Learned estimates of DFT results for known or invented materials

ML-r2SCAN meta-GGA run on W on an amorphous ZrO2 substrate, with 7 O/nm² at the interface (remark: a learned potential made the glass; this method failed a lab check) finished: gate electrode EWF = 4.2 eV
ML-r2SCAN meta-GGA run on crystalline Zr3Tc on an amorphous Al2O3 substrate (remark: a learned potential made the glass; this method failed a lab check) finished: gate electrode EWF = 3.6 eV
ML-r2SCAN meta-GGA run on crystalline Mo3Ta on an amorphous HfO2 substrate (remark: a learned potential made the glass; this method failed a lab check) finished: gate electrode EWF = 3.9 eV
ML-r2SCAN meta-GGA run on crystalline WN on an amorphous ZrO2 substrate, with 4.5 O/nm² at the interface (remark: a learned potential made the glass; this method failed a lab check) finished: gate electrode EWF = 4.6 eV